Estimates from a network trained on simulations

NaTaO₃/KTa₀.₇₅Sb₀.₂₅O₃ heterojunction (substrate: NdGaO₃(001)) / an ML model of a dielectric-dependent hybrid+SOC (remark: this method failed a lab check) / barrier height for electrons going from NaTaO₃ to KTa₀.₇₅Sb₀.₂₅O₃: -0.22 eV
Ni₅GeS₂ in #139, (001)-oriented surface / ML-DFT (r2SCAN) / surface formation energy: 0.10 J/m^2